Machine-learning estimates, not calculations

## Ag2SeO4 (011)/BeS (110) interface
ML-estimated r2SCAN+rVV10 results
work of separation: 1.1 J m⁻²

## Ca (111) coating on zircon-type YPO4 (100)
ML-estimated r2SCAN+rVV10 results
remark: this method failed a lab check: a work of adhesion's change between two substrates
work of separation: 1.06 J m⁻²

## Cu (100)/RbTmO2 (0001) interface
ML-estimated r2SCAN+rVV10 results
remark: this method failed a lab check: work of separation
work of separation: 0.41 J m⁻²

## NiAl (110)/Cu15Si4 (110) interface
ML-estimated r2SCAN+rVV10 results
work of separation: 2.9 J m⁻²

## V8N (110)/Y2BiO2 (101) interface
ML-estimated r2SCAN+rVV10 results
work of separation: 2.51 J m⁻²

## Al(001) on ZnO(10−10) (wurtzite structure)
ML-estimated r2SCAN+rVV10 results
remark: this method failed a lab check: a work of adhesion's change between two substrates
work of separation: 1.77 J m⁻²

## PdCu3 (100)/perovskite CaSnO3 (010) interface
ML-estimated r2SCAN+rVV10 results
remark: this method failed a lab check: work of separation
work of separation: 1.87 J m⁻²

## Fm-3m LaMg3(111) on Fd-3m LaMg2(111)
ML-estimated r2SCAN+rVV10 results
work of separation: 1.76 J m⁻²

## Pm-3m ThTe(111) on R-3m PtCoO2(01-12)
ML-estimated r2SCAN+rVV10 results
work of separation: 3.27 J m⁻²

## tetragonal MoO2 (001)/K2PtCl4 (001) interface
ML-estimated r2SCAN+rVV10 results
remark: this method failed a lab check: work of separation
work of separation: 0.42 J m⁻²

## RuB2 (001)/AlInN2 (010) [wurtzite (10-10)] interface
ML-estimated r2SCAN+rVV10 results
remark: this method failed a lab check: work of separation
work of separation: 2.62 J m⁻²

## Nb (111)/MgO (100) interface
ML-estimated r2SCAN+rVV10 results
remark: this method failed a lab check: work of separation
work of separation: 0.97 J m⁻²

## YSi (111)/Co2AlSi2 (0001) interface
ML-estimated r2SCAN+rVV10 results
work of separation: 2.56 J m⁻²

## Co2MnSn (111)/SrO2 (001) interface
ML-estimated r2SCAN+rVV10 results
remark: this method failed a lab check: work of separation
work of separation: 3.2 J m⁻²

## TmIn3 (110)/Cu2SiS3 (010) interface
ML-estimated r2SCAN+rVV10 results
remark: this method failed a lab check: work of separation
work of separation: 1.27 J m⁻²

## HfSe2 (0001)/CdTe (100) interface
ML-estimated r2SCAN+rVV10 results
work of separation: 0.24 J m⁻²

## LaZn5 (11-21)/KLaTe2 (10-14) interface
ML-estimated r2SCAN+rVV10 results
remark: this method failed a lab check: work of separation
work of separation: 1 J m⁻²

## P213 PdGa(111) on Pm-3n Mo3Ge(100)
ML-estimated r2SCAN+rVV10 results
work of separation: 3.74 J m⁻²

## BaO (100)/PdS2 (001) interface
ML-estimated r2SCAN+rVV10 results
work of separation: 0.54 J m⁻²

## SmRh (100)/RbAu (110) interface
ML-estimated r2SCAN+rVV10 results
remark: this method failed a lab check: work of separation
work of separation: 1.45 J m⁻²

## Im-3m Mo(100) on I4/mmm Gd2BiO2(103)
ML-estimated r2SCAN+rVV10 results
work of separation: 2.74 J m⁻²

## TaNi3 (001)/BaSnF6 (11-20) interface
ML-estimated r2SCAN+rVV10 results
remark: this method failed a lab check: work of separation
work of separation: 0.54 J m⁻²

## AlB2-type YSi2 (10-10)/RuGa2 (001) interface
ML-estimated r2SCAN+rVV10 results
remark: this method failed a lab check: work of separation
work of separation: 2.5 J m⁻²

## Rh (111) coating on TaN-terminated ε-Fe2N-type Ta2N (11−21)
ML-estimated r2SCAN+rVV10 results
remark: this method has passed no lab check, and failed one on pairs that react
work of separation: 5.2 J m⁻²

## SiTe2 (0001)/Sc2C (01-11) interface
ML-estimated r2SCAN+rVV10 results
work of separation: 1.8 J m⁻²

## HoTl (100)/NiSb (10-11) interface
ML-estimated r2SCAN+rVV10 results
work of separation: 3.26 J m⁻²

## PbZrO3 (001)/AcOCl (001) interface
ML-estimated r2SCAN+rVV10 results
work of separation: 0.81 J m⁻²

## TmMg (100)/GaAs (110) interface
ML-estimated r2SCAN+rVV10 results
remark: this method failed a lab check: work of separation
work of separation: 2.39 J m⁻²

## NiSi2 (111)/tetragonal YSi2 (001) interface
ML-estimated r2SCAN+rVV10 results
work of separation: 1.65 J m⁻²

## Be (0001)/Ir2Si (001) interface
ML-estimated r2SCAN+rVV10 results
work of separation: 3.7 J m⁻²

## CoGe (001)/CdF2 (111) interface
ML-estimated r2SCAN+rVV10 results
remark: this method failed a lab check: work of separation
work of separation: 1.07 J m⁻²

## LaN (100)/Cu2ZnSnS4 (001) interface
ML-estimated r2SCAN+rVV10 results
work of separation: 1.63 J m⁻²